According to ML-r2SCAN+rVV10, a-As₅₉Te₂₇Se₁₄ (remark: a learned potential made the glass) has a Young modulus of 20.4 GPa.

At the ML-r2SCAN+rVV10 level, amorphous La51Al22Ti17Fe10 oxide (remark: a learned potential made the glass) shows a Young modulus of 92 GPa.

At the ML-r2SCAN+rVV10 level, a-TiO₂-SiO₂-WO₃ (molar ratio 61:22:17) (remark: a learned potential made the glass) shows a Young modulus of 76 GPa.

According to ML-r2SCAN+rVV10, a-TiO₂-B₂O₃ (molar ratio 95.8:4.2) (remark: a learned potential made the glass) has a Young modulus of 118 GPa.

According to ML-r2SCAN+rVV10, a-SnO₂-Ga₂O₃-MgO (molar ratio 63.3:26.6:10.1) (remark: a learned potential made the glass) has a Young modulus of 130 GPa.

At the ML-r2SCAN+rVV10 level, a-Si₀.₃₇B₀.₃₈Al₀.₂₅O₁.₀₁N₀.₄₅ (remark: a learned potential made the glass) shows a Young modulus of 103 GPa.

At the ML-r2SCAN+rVV10 level, a-ZrO₂-Al₂O₃ (molar ratio 78:22) (remark: a learned potential made the glass) shows a Young modulus of 145 GPa.

At the ML-r2SCAN+rVV10 level, a-ZnO-ZrO₂-GeO₂ (molar ratio 49:33:18) (remark: a learned potential made the glass) shows a Young modulus of 104 GPa.

At the ML-r2SCAN+rVV10 level, a-Si₀.₁₂C₀.₇H₀.₁₈ (2.137 g/cc) (remark: a learned potential made the glass) shows a Young modulus of 172 GPa.

According to ML-r2SCAN+rVV10, a-Si₅₅Ti₄₅ (2.662 g/cc) (remark: a learned potential made the glass) has a Young modulus of 165 GPa.

At the ML-r2SCAN+rVV10 level, a-Al₀.₄₃Nb₀.₃Sr₀.₂₇O₀.₇₈N₀.₅₉ (remark: a learned potential made the glass) shows a Young modulus of 102 GPa.

According to ML-r2SCAN+rVV10, amorphous Sc₂O₃-doped Y₂O₃ (10 mol% Sc₂O₃) (remark: a learned potential made the glass) has a Young modulus of 113 GPa.

At the ML-r2SCAN+rVV10 level, a-Te₆₇In₁₃Sb₁₀S₁₀ (remark: a learned potential made the glass) shows a Young modulus of 22.0 GPa.

At the ML-r2SCAN+rVV10 level, a-Si₀.₆₅Al₀.₂₁Ta₀.₁₄O₀.₉₈N₀.₆₆ (remark: a learned potential made the glass) shows a Young modulus of 143 GPa.

At the ML-DFT-r2SCAN level, amorphous Co22Ni28P50 (remark: a learned potential made the glass; the modulus is about 15% above a fully relaxed glass's) shows a Young modulus of 129 GPa.

According to ML-r2SCAN+rVV10, amorphous In30Se70 (remark: a learned potential made the glass) has a Young modulus of 27.3 GPa.

According to ML-r2SCAN+rVV10, amorphous Ca37Al34Ge17Ta12 oxide (remark: a learned potential made the glass) has a Young modulus of 89 GPa.

According to ML-r2SCAN+rVV10, a-La₂O₃-ZrO₂-HfO₂ (molar ratio 26.6:43:30.4) (remark: a learned potential made the glass) has a Young modulus of 109 GPa.

At the ML-r2SCAN+rVV10 level, a-HfO₂-Ta₂O₅-La₂O₃ (molar ratio 64.9:22.3:12.8) (remark: a learned potential made the glass) shows a Young modulus of 114 GPa.

At the ML-r2SCAN+rVV10 level, a-TeO₂-B₂O₃-Bi₂O₃ (molar ratio 88.3:7.8:3.9) (remark: a learned potential made the glass) shows a Young modulus of 44.9 GPa.

At the ML-r2SCAN+rVV10 level, a-Bi₂O₃-SiO₂ (molar ratio 44.9:55.1) (remark: a learned potential made the glass) shows a Young modulus of 54 GPa.

According to ML-r2SCAN+rVV10, a-PO₁.₂₅N₀.₈₃ (remark: a learned potential made the glass) has a Young modulus of 102 GPa.

According to ML-DFT-r2SCAN, Cu₆₈P₂₀B₁₂ metallic glass (remark: a learned potential made the glass; the modulus is about 15% above a fully relaxed glass's) has a Young modulus of 88 GPa.

According to ML-r2SCAN+rVV10, amorphous Te88Hf12 oxide (remark: a learned potential made the glass) has a Young modulus of 50.1 GPa.